Machine-learning estimates, not calculations

crystal  space group  system  functional  migration barrier [eV]
GaSb  F-43m  Be migration by the interstitial mechanism, zinc-blende, charge +2  estimated hybrid DFT (HSE06)  0.51
Sc2O3  Ia-3  S migration by the interstitial mechanism, bixbyite, charge -2  surrogate DFT (r2SCAN)  1.85
CoSi2  Fm-3m  Ta migration by the vacancy mechanism, fluorite-type, on Si's site, paired with a vacancy of Si  estimated DFT (r2SCAN)  2.11
Cu2O  Pn-3m  Co interstitial migration, cuprite, +3 charge state  ML-predicted hybrid DFT (HSE06)  0.82
SiC  P63mc  Mo–vacancy pair moving on the C sublattice, 4H, -1 charge state  ML-estimated DFT (r2SCAN)  4.48
La2O3  P-3m1  C–vacancy pair moving on the La sublattice, hexagonal, -2 charge state  ML-estimated DFT (r2SCAN)  1.55
GaN  P63mc  W migration by the interstitial mechanism, wurtzite, charge +6  ML-DFT (r2SCAN)  2.12
Ru  -  Ca–vacancy pair moving on the Ru sublattice  surrogate DFT (r2SCAN)  2.54
ZnO  -  C–vacancy pair moving on the O sublattice, +2 charge state  ML-predicted DFT (r2SCAN)  1.63
Al5Y3O12  Ia-3d  Sn interstitial migration, garnet, +4 charge state  ML-predicted hybrid DFT (HSE06)  1.63
TiO2  I41/amd  Se migration by the interstitial mechanism, anatase, charge +6  surrogate DFT (r2SCAN)  2.29
GaP  -  Mo interstitial migration, +2 charge state  surrogate DFT (r2SCAN)  1.29